ML-r2SCAN predicts that ThLaTe₂ (space group R3̄m, rhombohedral) has an intrinsic resistivity at 300 K of 34.7 micro-ohm cm.
ML-r2SCAN with hybrid band edges gives an a-Hf₀.₉Sr₀.₁O₁.₁₆As₀.₅/GaN gate stack (remark: a learned potential made the glass; this method failed a lab check) a conduction band offset (CBO, Hf₀.₉Sr₀.₁O₁.₁₆As₀.₅ relative to GaN) of 1.13 eV.